Rough figures, taken from calculations and perturbed at random

Crystal & Space group & Case & Method & Remark & Result \\
\hline
monoclinic HfO$_2$ & - & pair made of an interstitial N atom and a Si-on-Hf substitution & approximate HSE & N_i can rearrange into a lower defect & binding energy (positive if they attract) (Si_Hf(0) + N_i(+2) → Si_Hf–N_i(+2)) 1.47 eV \\
monoclinic ZrHfO$_4$ & Pc, #7 & pair made of an O vacancy and a Sc-on-Hf substitution, ordered arrangement of the alloy atoms & approximate HSE & - & binding energy (positive if they attract) (between neutral defects) 3.81 eV \\
4H-SiC & P63mc & N on C's site next to interstitial O & approximate HSE & - & binding energy (positive if they attract) (N_C(+1) + O_i(0) → N_C–O_i(+1)) -0.18 eV \\
diamond cubic Si & Fd-3m & Ge on Si's site next to interstitial C & approximate HSE & - & binding energy (positive if they attract) (Ge_Si(0) + C_i(+1) → Ge_Si–C_i(+1)) -0.19 eV \\
corundum (Al$_2$O$_3$) & - & pair made of an O vacancy and a Ge-on-Al substitution & approximate HSE & Ge_Al–v_O can rearrange into a lower defect & binding energy (positive if they attract) (Ge_Al(+1) + v_O(0) → Ge_Al–v_O(+1)) 1.96 eV \\
beta-Ga$_2$O$_3$ & C2/m, #12 & pair made of a S-on-O substitution and a Fe-on-Ga substitution & approximate HSE & - & binding energy (positive if they attract) (Fermi level at the conduction band's bottom) -0.12 eV \\
wurtzite AlN & P6$_3$mc, #186 & pair made of a Zn-on-Al substitution and a Hf-on-Al substitution & approximate HSE & - & binding energy (positive if they attract) (Hf_Al(0) + Zn_Al(-1) → Hf_Al–Zn_Al(-1)) 0.19 eV \\
quartz (SiO$_2$) & P3$_2$21, #154 & pair made of a Sn-on-Si substitution and a Hf-on-Si substitution & approximate HSE & the host may rearrange around Hf_Si–Sn_Si(-1) & binding energy (positive if they attract) (Hf_Si(0) + Sn_Si(-1) → Hf_Si–Sn_Si(-1)) -0.08 eV \\